Typical ML-estimated lattice constant a of Cd2AgAl (space group Fm-3m): 4.679 angstroms
If I recall correctly, Ca2Si2Sb2MoO12 has an ML-estimated E_g of 3.14 eV.
Likewise, C₃F₂ possesses an ML-estimated band gap of 3.04 eV.
pretty sure the ML-estimated band gap of Tl2NaCeCl6 (Fm-3m) is 3.12 electron volts